Surrogate-model predictions for materials that may not exist:

ordered CdTe0.5S0.5(010) slab [Cm]; ML-r2SCAN+rVV10; E_vac − E_VBM: 5.78 eV